All values below are estimates from a machine-learned model of what the named method would give, not calculations or measurements. Some random noise has been added.

With the ML-r2SCAN+rVV10 functional, the relaxed work of separation for TiAl(101) deposited over Al at 0.88 monolayer coverage on rock salt-type LiCl(110) (remark: this method failed a lab check: a work of adhesion's change between two substrates) works out to 0.5 J/m2.
When the 1NN complex of N at an interstitial site with substitutional Sn on the Mg site in rock-salt MgO is treated with ML-HSE06, the pairing energy (isolated neutral defects minus neutral pair, positive if bound) is 4.6 eV.
Entry for interstitial Ta at an interface site in the Au3Zn/Si(111) stack (remark: an idealized interface): ML-r2SCAN interfacial segregation energy (energy at the preferred interface site, taking the semiconductor interior as zero) = -1.0 eV.
Modelling Pb(001) on Si-ended Mo3Si(110) (A15 structure) with Cl at an areal density of 12.9 nm^-2 trapped beneath the film (remark: not checked against measurements) with ML-r2SCAN, one finds that the interfacial work of separation is 1.1 J/m².
The ML-r2SCAN relaxed interfacial work of separation for a layer of Os(0001) on a substrate of delafossite-type PdCoO2(01-12) with Mn at an areal density of 5.8 nm^-2 sandwiched between them (remark: not checked against measurements) is about 2.1 J/m2.
Based on ML-r2SCAN, the relaxed film-substrate work of separation for the NiAl(110)-on-rhombohedral oxyfluoride-type YOF(0001) interface carrying 5.0e14 F atoms per square centimetre (remark: not checked against measurements) is estimated at 0.51 J/m².
Checked the ML-r2SCAN work of adhesion (energy per area to part the interface into relaxed surfaces, leaving the impurity where the energy is lower) for a layer of W(110) on a substrate of YAlO3(010) (orthorhombic perovskite structure) with 1.1e15 atoms/cm² of S sandwiched between them (remark: not checked against measurements) and got 0.2 J/m².
ML-r2SCAN | interstitial Mo where Ni5Ga3 meets Si(001) (remark: an idealized interface) | segregation energy | -2.6 eV
The dopant segregation energy for the RhSi/Si(110) heterointerface hosting substitutional Al (remark: an idealized interface), according to ML-r2SCAN, is -1.71 eV.
Turning to Re-ended rhenium diboride-type ReB2(0001) coated with Pt(001), with 8.0e14 F atoms per square centimetre at the boundary (remark: not checked against measurements), the ML-r2SCAN relaxed interfacial work of separation amounts to 1.4 J/m².
In the case of Al at an interstitial site and Re occupying one Ge site side by side in SiGe, ordered as zinc blende (the real alloy is random), the pairing energy (isolated neutral defects minus neutral pair, positive if bound) from ML-HSE06 is 2.8 eV.
The value we adopt for the ML-r2SCAN relaxed work of separation of the Ta(110)/In2O3(110) (bixbyite structure) junction incorporating 8.3e14 S atoms per square centimetre (remark: not checked against measurements) is 1.1 J/m2.
System: the 1NN complex of Sb substituting for S with the La_Mo substitutional defect in monolayer MoS2; functional: ML-HSE06; binding energy (energy released when two neutral defects form a neutral pair): 0.5 eV.
